These calculated values have been blurred a little, so none is exact

bixbyite diindium trioxide [Ia-3, No. 206], defect pair of an Al substitutional on In and a Zr substitutional on In (Al_In–Zr_In) | approximate HSE06 | binding energy for Al_In⁰ + Zr_In⁺ ⇌ (Al_In-Zr_In)⁺ (positive if bound) -0.26 eV
4H-SiC [P63mc], As on Si's site next to P on C's site | approximate HSE06 (remark: As_Si–P_C(+2) can rearrange into a lower defect) | binding energy for Fermi energy at mid-gap (positive if bound) -0.06 eV
diamond cubic Si [Fd-3m], B on Si's site next to interstitial Si | approximate HSE06 | binding energy for B_Si⁻ + Si_i²⁺ ⇌ (B_Si-Si_i)⁺ (positive if bound) 1.03 eV
monoclinic hafnium(IV) oxide [P21/c, No. 14], defect pair of a N substitutional on O and a Ta substitutional on Hf (N_O–Ta_Hf) | approximate HSE06 (remark: N_O–Ta_Hf(+6) has rearranged away from the named sites; N_O–Ta_Hf(+6) may not be converged; N_O(+5) may not be converged) | binding energy for N_O⁵⁺ + Ta_Hf⁺ ⇌ (N_O-Ta_Hf)⁶⁺ (positive if bound) -1.09 eV
monoclinic gallium sesquioxide, defect pair of a Si substitutional on Ga and interstitial O (Si_Ga–O_i) | approximate HSE06 | binding energy for neutral defects (positive if bound) 1.06 eV
β-trisilicon tetranitride [P63/m, No. 176], defect pair of a Si antisite on the N site and a Ti substitutional on Si (Si_N–Ti_Si) | approximate HSE06 (remark: some electrons of Si_N–Ti_Si(-3) may be the host's own) | binding energy for Si_N⁻ + Ti_Si²⁻ ⇌ (Si_N-Ti_Si)³⁻ (positive if bound) -0.65 eV
CuAu-I ordered In0.5Ga0.5As [P-4m2, No. 115], defect pair of a S substitutional on As and a Sn substitutional on In (S_As–Sn_In), compositionally ordered alloy | approximate HSE06 | binding energy for S_As⁺ + Sn_In⁺ ⇌ (S_As-Sn_In)²⁺ (positive if bound) -0.31 eV
sapphire (aluminum(III) oxide), defect pair of a C substitutional on Al and a Mg substitutional on Al (C_Al–Mg_Al) | approximate HSE06 | binding energy for C_Al⁺ + Mg_Al⁻ ⇌ (C_Al-Mg_Al)⁰ (positive if bound) 1.43 eV
zinc-blende InP [F-43m], C on P's site next to interstitial H | approximate HSE06 | binding energy for Fermi energy at mid-gap (positive if bound) 1.21 eV
ZB gallium monoarsenide, arsenic–gallium divacancy (Vac_As–Vac_Ga) | approximate HSE06 (remark: v_As can rearrange into a lower defect; v_Ga can rearrange into a lower defect) | binding energy for Fermi energy at the valence band edge (positive if bound) 1.84 eV
ordered Hf0.5Zr0.5O2 [Pc, No. 7], defect pair of a C substitutional on O and a N substitutional on O (C_O–N_O), compositionally ordered alloy | approximate HSE06 (remark: a level of C_O–N_O may be missing) | binding energy for C_O⁰ + N_O⁻ ⇌ (C_O-N_O)⁻ (positive if bound) 1.36 eV
wurtzite gallium mononitride [P63mc, No. 186], defect pair of a F substitutional on N and a Sn substitutional on Ga (F_N–Sn_Ga) | approximate HSE06 | binding energy for F_N²⁺ + Sn_Ga⁺ ⇌ (F_N-Sn_Ga)³⁺ (positive if bound) -0.97 eV
α-quartz silicon(IV) oxide, defect pair of an Al substitutional on Si and a F substitutional on O (Al_Si–F_O) | approximate HSE06 | binding energy for Al_Si⁰ + F_O⁺ ⇌ (Al_Si-F_O)⁺ (positive if bound) 1.18 eV
wurtzite aluminium nitride, defect pair of a Ca substitutional on Al and a N vacancy defect (Ca_Al–Vac_N) | approximate HSE06 | binding energy for Ca_Al⁻ + Vac_N⁻ ⇌ (Ca_Al-Vac_N)²⁻ (positive if bound) 1.01 eV
diamond (carbon), defect pair of a substitutional N atom and a substitutional Si atom (N_C–Si_C) | approximate HSE06 | binding energy for N_C⁺ + Si_C⁰ ⇌ (N_C-Si_C)⁺ (positive if bound) 1.55 eV
C-type yttrium sesquioxide, defect pair of a Si substitutional on Y and interstitial O (Si_Y–O_i) | approximate HSE06 (remark: the host may rearrange around Si_Y–O_i(0)) | binding energy for neutral defects (positive if bound) 2.42 eV